| Formula | Functional | Schottky barrier height for electrons [eV] |
|---|---|---|
| Ba(110)/KTaO₃(110) stack | ML-r2SCAN+rVV10 with HSE06 band edges | -0.6 |
| Ru(0001)/YF₃(010) stack | ML-r2SCAN+rVV10 with HSE06 band edges | 3.8 |
| Pb(111)/PbWO₄(001) stack | ML-r2SCAN+rVV10 with HSE06 band edges | 1.0 |
| In(101) on LaInO3(100) (orthorhombic perovskite structure) | ML-r2SCAN+rVV10 with HSE06 band edges | 1.2 |
| Fe(110)/Ta₂O₅(100) stack | ML-r2SCAN+rVV10 with HSE06 band edges | 1.0 |
| Ce(001)/HfSiO₄(100) stack | ML-r2SCAN+rVV10 with HSE06 band edges | 1.9 |
| Ni(001)/4H-type SiC(101̄0) stack | ML-r2SCAN+rVV10 with HSE06 band edges | 1.8 |
| Sc(0001)/polar orthorhombic hafnia-type ZrO₂(100) stack | ML-r2SCAN+rVV10 with HSE06 band edges | 0.9 |
| Sn(100) on KBr(001) (rock salt structure) | ML-r2SCAN+rVV10 with HSE06 band edges | 2.7 |
| Ta(110)/SrO-terminated SrTiO₃(001) stack | ML-r2SCAN+rVV10 with HSE06 band edges | -0.1 |
| Ir(001)/LiTaO₃(112̄0) stack | ML-r2SCAN+rVV10 with HSE06 band edges | 1.9 |
| Pb(001)/Hf-terminated SrHfO₃(101) stack | ML-r2SCAN+rVV10 with HSE06 band edges | 2.6 |